Estimated by a model fitted to DFT

One Li atom in an interstitial position immediately neighbouring an extra Mn atom between lattice sites in monoclinic HfO2 [P21/c] was studied in ML-HSE06, where its binding energy of the complex formed via Li_i(+1) + Mn_i(+4) → Li_i–Mn_i(+5) equals -0.61 eV.